Output of a DFT surrogate for materials that may not exist

Ni3Cr4O9 [C2/c]; ML-r²SCAN; shear modulus G: 95 GPa
Ca4Pt9Al24 [P-1]; ML-r²SCAN; shear modulus G: 74 GPa
pyrochlore Ru2Ca2O7; ML-r²SCAN; shear modulus G: 96 GPa
calcium niobium oxide Ca5Nb3O12 [P21/c]; ML-r²SCAN; shear modulus G: 72 GPa
Ba-Ho-Ti-Ni compound Ba6Ho8TiNi7 [R3]; ML-r²SCAN; shear modulus G: 11.1 GPa
Hf-Zr-Au compound HfZr2Au [P4mm]; ML-r²SCAN; shear modulus G: 50 GPa
Zr7Ni8Sn4Sb4 [I-4m2]; ML-r2SCAN+rVV10; shear modulus G: 76 GPa
silver gold selenide AgAuSe [Cmcm]; ML-r²SCAN; shear modulus G: 9.6 GPa
lithium ruthenium chloride Li2RuCl6 [P-3]; ML-r²SCAN; shear modulus G: 10.0 GPa
Ba2GeTe2S2 [P21/m]; ML-r²SCAN; shear modulus G: 15.3 GPa
Sc-Nb-Mo compound ScNbMo14 [Cmmm]; ML-r²SCAN; shear modulus G: 111 GPa
strontium tin oxide Sr2SnO4 [P21/c]; ML-HSE; shear modulus G: 42.5 GPa
Sr2Cu2Si [Cmcm]; ML-r²SCAN; shear modulus G: 20.4 GPa
CaYAlTlBr11 [Cm]; ML-r²SCAN; shear modulus G: 4.25 GPa
Ni2Pt8Ga [P-3m1]; ML-r²SCAN; shear modulus G: 73 GPa
neodymium nickel germanide NdNiGe [P4/nmm]; ML-r²SCAN; shear modulus G: 37.8 GPa